ML estimates for possibly hypothetical materials (not simulated directly):

ML-r²SCAN+rVV10 predicts that an indium nitride (10-10) [P6_3mc]/cadmium sulfide (110) [F-43m] stack has a shortest nearest-neighbour distance across the interface of 2.18 Å.
ML-r²SCAN+rVV10 predicts that a bismuth(01-12) [R-3m]/zirconia(100) [P4_2/nmc] stack, fit 4 has a shortest nearest-neighbour distance across the interface of 2.87 Å.
ML-r²SCAN+rVV10 predicts that a CuRhO2(01-12) [R-3m]/lanthanum monoselenide (100) [Fm-3m] stack has a shortest nearest-neighbour distance across the interface of 2.24 Å.
ML-r²SCAN+rVV10 predicts that a zinc oxide (11-20) [P6_3mc]/AlInN2(100) [Pmc2_1] [wurtzite (11-20)] stack, fit 3 has a shortest nearest-neighbour distance across the interface of 1.86 Å.
ML-r²SCAN+rVV10 predicts that an yttrium disilicide (10-10) [P6/mmm]/sodium chloride (100) [Fm-3m] stack has a shortest nearest-neighbour distance across the interface of 3.12 Å.
ML-r²SCAN+rVV10 predicts that a ScNi2(111) [Fd-3m]/aluminum nitride (10-10) [P6_3mc] stack has a shortest nearest-neighbour distance across the interface of 2.02 Å.
ML-r²SCAN+rVV10 gives a cadmium sulfide (111)B [F-43m]/potassium lanthanum sulfide (0001) [R-3m] stack, fit 3 a shortest nearest-neighbour distance across the interface of 2.51 Å.
ML-r²SCAN+rVV10 gives I4/mcm Mo5Si3(100) on P-4m2 HgCdTe2(001) [zincblende (100)] a shortest nearest-neighbour distance across the interface of 2.64 Å.